Formula; Method; Remark; ρ [g/cm³]
Fe-B-P metallic glass (15 at.% B and 8 at.% P, balance Fe); ML-DFT-r2SCAN; a learned potential made the glass; 7.19
amorphous phosphorus bismuth barium oxide (P0.57Bi0.28Ba0.15O1.995); ML-r²SCAN+rVV10; a learned potential made the glass; 4.92
amorphous W44Zr52Ni4; ML-DFT-r2SCAN; a learned potential made the glass; 11.14
amorphous Zn71Ni17Ga12 oxide; ML-r²SCAN+rVV10; a learned potential made the glass; 5.47
a-SiYAlON (27.5 at.% Si, 6.5 at.% Y, 2.2 at.% Al, 55.5 at.% O and 8.3 at.% N); ML-r²SCAN+rVV10; a learned potential made the glass; 3.00
a-SrHfSiON (31.7 at.% Sr, 9.8 at.% Hf, 5.1 at.% Si, 37.4 at.% O and 16 at.% N); ML-r²SCAN+rVV10; a learned potential made the glass; 5.36
amorphous tantalum titanium oxide (Ta0.68Ti0.32O2.34); ML-r²SCAN+rVV10; a learned potential made the glass; 6.63
a-Nb-S-Te-Se (22 at.% S, 22 at.% Te and 10 at.% Se, balance Nb); ML-r²SCAN+rVV10; a learned potential made the glass; 6.08
amorphous Fe78Ta12W10; ML-DFT-r2SCAN; a learned potential made the glass; 10.72
amorphous silicon tin tungsten oxide (Si0.45Sn0.32W0.23O2.23); ML-r²SCAN+rVV10; a learned potential made the glass; 4.36
a-P-Y (21 at.% Y, balance P); ML-DFT-r2SCAN; a learned potential made the glass; 3.98
amorphous Al66Mg34 oxynitride with 50% N; ML-r²SCAN+rVV10; a learned potential made the glass; 2.95
a-Ge-P-Si (9 at.% P and 6 at.% Si, balance Ge); ML-r²SCAN+rVV10; a learned potential made the glass; 5.04
amorphous Ge30Sn33Se37; ML-r²SCAN+rVV10; a learned potential made the glass; 5.41
amorphous Zr71Si26Ba3 oxynitride with 62% N; ML-r²SCAN+rVV10; a learned potential made the glass; 5.02
amorphous Co48La44Ge8 oxynitride with 25% N; ML-r²SCAN+rVV10; a learned potential made the glass; 5.98
a-Si-Sb-Al-Te (20 at.% Sb, 16 at.% Al and 8 at.% Te, balance Si); ML-r²SCAN+rVV10; a learned potential made the glass; 4.05
Ni-Mo-Ir metallic glass (20 at.% Mo and 12 at.% Ir, balance Ni); ML-DFT-r2SCAN; a learned potential made the glass; 11.30
amorphous aluminum zirconium hafnium lanthanum oxide (Al0.54Zr0.32Hf0.08La0.06O1.7); ML-r²SCAN+rVV10; a learned potential made the glass; 4.86
Ta4Ge metallic glass; ML-r²SCAN+rVV10; a learned potential made the glass; 14.80
Co-B-Mo metallic glass (14 at.% B and 8 at.% Mo, balance Co); ML-DFT-r2SCAN; a learned potential made the glass; 8.73
amorphous Ti70W30 oxynitride with 24% N; ML-r²SCAN+rVV10; a learned potential made the glass; 5.24
amorphous Co44Si31La25 oxide; ML-r²SCAN+rVV10; a learned potential made the glass; 4.76
amorphous zirconium lutetium titanium hafnium oxide (Zr0.51Lu0.24Ti0.13Hf0.12O1.88); ML-r²SCAN+rVV10; a learned potential made the glass; 6.72